Machine-learning estimates, not calculations

Q: What does surrogate r2SCAN+rVV10 give for P-3m1 Sb2Te(0001) on P-3m1 CaI2(0001) (remark: this method failed a lab check: work of separation)?
A: The work of separation (WoS) is 0.2 J m-2.

Q: What does surrogate r2SCAN+rVV10 give for PdSi(101) covered by HfTe3(001)?
A: The work of separation (WoS) is 0.88 J m-2.

Task: estimate the surrogate r2SCAN+rVV10 result for CaAg(010) covered by V3Si(110).
Answer: work of separation (WoS) 2.04 J m-2

Q: What does surrogate r2SCAN+rVV10 give for P-3m1 BaMg2As2(0001) on Pnma LaYO3(110)?
A: The work of separation (WoS) is 1.22 J m-2.

Task: estimate the surrogate r2SCAN+rVV10 result for Bi2O2S(021) covered by YCuS2(101).
Answer: work of separation (WoS) 1.13 J m-2

Q: What does surrogate r2SCAN+rVV10 give for Cmcm TaB(111) on P63/mmc Ho(0001)?
A: The work of separation (WoS) is 3.55 J m-2.

Q: What does surrogate r2SCAN+rVV10 give for V2C(010) covered by Pd(110)?
A: The work of separation (WoS) is 4.74 J m-2.

Task: estimate the surrogate r2SCAN+rVV10 result for AlP(111)A covered by Mg2Si(111).
Answer: work of separation (WoS) 1.3 J m-2